## Sc-Ti-Ta-Mg compound Sc3Ti2TaMg6 (No. 12)
ML-r2SCAN results
interband contribution to ε_2 at 0.5 eV: 68

## Cu-Ni-Bi-Pt compound CuNi4Bi12Pt (No. 162)
ML-r2SCAN results
interband contribution to ε_2 at 0.5 eV: 111

## Y-Co-Ni-Sn compound Y16CoNi7Sn16 (No. 1)
ML-r2SCAN results
interband contribution to ε_2 at 0.5 eV: 43

## Ce-Au-Ga compound Ce2AuGa (No. 123)
ML-r2SCAN results
interband contribution to ε_2 at 0.5 eV: 60

## chromium niobium telluride (CrNb2Te4) (No. 164)
ML-r2SCAN results
interband contribution to ε_2 at 0.5 eV: 24

## yttrium molybdenum aluminum boride (YMo2Al4B) (No. 139)
ML-r2SCAN results
interband contribution to ε_2 at 0.5 eV: 48

## Sc-Co-Ir compound Sc2Co3Ir (No. 140)
ML-r2SCAN results
interband contribution to ε_2 at 0.5 eV: 60

## strontium niobium zinc germanide (Sr2Nb4ZnGe3) (No. 115)
ML-r2SCAN results
interband contribution to ε_2 at 0.5 eV: 36

## Sr3Ca3PdRu6Pt (I-4m2)
ML-r2SCAN results
interband contribution to ε_2 at 0.5 eV: 36

## Mn-In-Ni-Sn compound Mn3In4Ni3Sn4 (No. 99)
ML-r2SCAN results
interband contribution to ε_2 at 0.5 eV: 90

## La-Au-Al compound LaAu2Al3 (No. 71)
ML-r2SCAN results
interband contribution to ε_2 at 0.5 eV: 54

## Ba-Pt-Zn compound Ba2Pt2Zn (No. 139)
ML-r2SCAN results
interband contribution to ε_2 at 0.5 eV: 30

## La3ThGa8Ag6Ge2 (No. 115)
ML-r2SCAN results
interband contribution to ε_2 at 0.5 eV: 76

## cobalt platinum sulfide (CoPt2S4) (No. 74)
ML-r2SCAN+rVV10 results
interband contribution to ε_2 at 0.5 eV: 25

## thallium bismuth selenide (Tl3BiSe4) (No. 166)
ML-r2SCAN+rVV10 results
interband contribution to ε_2 at 0.5 eV: 5

## zirconium protactinium thallium selenide (Zr8Pa3Tl6Se19) (No. 12)
ML-r2SCAN+rVV10 results
interband contribution to ε_2 at 0.5 eV: 15

## rhodium indium titanium telluride (RhInTiTe3) (No. 11)
ML-r2SCAN+rVV10 results
interband contribution to ε_2 at 0.5 eV: 22

## Mg6Sn3BRh6W (No. 156)
ML-r2SCAN results
interband contribution to ε_2 at 0.5 eV: 54

## Ta-W-Mo compound Ta3W4Mo2 (No. 164)
ML-r2SCAN results
interband contribution to ε_2 at 0.5 eV: 53

## Ir-Cu compound Ir5Cu3 (No. 65)
ML-r2SCAN results
interband contribution to ε_2 at 0.5 eV: 174

## Ba-Sc-In compound Ba5ScIn6 (No. 71)
ML-r2SCAN results
interband contribution to ε_2 at 0.5 eV: 55

## La10Y10Zr3Bi3Ru6 (P63/mmc)
ML-r2SCAN results
interband contribution to ε_2 at 0.5 eV: 68

## Ta4CAs2N (No. 164)
ML-r2SCAN results
interband contribution to ε_2 at 0.5 eV: 37

## Ca-In compound Ca8In3 (No. 2)
ML-r2SCAN+rVV10 results
interband contribution to ε_2 at 0.5 eV: 30